Estimated by a model fitted to DFT

formula & space group & system & functional & remark & result \\
\hline
monoclinic hafnium oxide & - & beryllium in an interstitial position neighboring a zirconium dopant on a hafnium site & ML-HSE & - & binding energy of the complex (Zr$_{\mathrm{Hf}}^{×}$ + Be$_{\mathrm{i}}^{×}$ → (Zr$_{\mathrm{Hf}}$–Be$_{\mathrm{i}}$)$^{×}$, > 0 is attractive) 0.11 eV \\
CuAu-I ordered InGaAs$_2$ & P$\bar{4}$m2 & interstitial indium neighboring a scandium dopant on a gallium site, atomically ordered alloy & surrogate HSE & - & binding energy of the complex (Fermi level at the conduction band minimum, > 0 is attractive) 0.3 eV \\
tungstenite (tungsten disulfide) & P6$_3$/mmc & molybdenum dopant on a tungsten site neighboring a boron dopant on a tungsten site & ML-HSE & - & binding energy of the complex (B$_{\mathrm{W}}$′′′ + Mo$_{\mathrm{W}}^{×}$ → (B$_{\mathrm{W}}$–Mo$_{\mathrm{W}}$)′′′, > 0 is attractive) -0.18 eV \\
InGaZnO4 & P2/m & Re on In's site next to Sr on In's site, an ordered alloy & ML-HSE & shallow levels aren't counted & transition level ε(+/0) measured from the VBM 2.45 eV \\
anatase titanium dioxide & I4$_1$/amd & nickel in an interstitial position neighboring an oxygen-site vacancy & estimated HSE & - & binding energy of the complex (V$_{\mathrm{O}}^{••}$ + Ni$_{\mathrm{i}}^{•}$ → (V$_{\mathrm{O}}$–Ni$_{\mathrm{i}}$)$^{•••}$, > 0 is attractive) -0.05 eV \\
β-Si3N4 & P63/m & Li on Si's site next to interstitial Be & ML-HSE & - & binding energy of the complex (neutral pair from neutral constituents, > 0 is attractive) 8.07 eV \\
zinc selenide & - & phosphorus dopant on a selenium site neighboring a lanthanum dopant on a zinc site & estimated HSE & - & binding energy of the complex (neutral pair from neutral constituents, > 0 is attractive) 2.82 eV \\
cadmium telluride & - & zirconium dopant on a cadmium site neighboring an arsenic dopant on a tellurium site & ML-estimated HSE & - & binding energy of the complex (As$_{\mathrm{Te}}$′ + Zr$_{\mathrm{Cd}}^{••}$ → (As$_{\mathrm{Te}}$–Zr$_{\mathrm{Cd}}$)$^{•}$, > 0 is attractive) 0.89 eV \\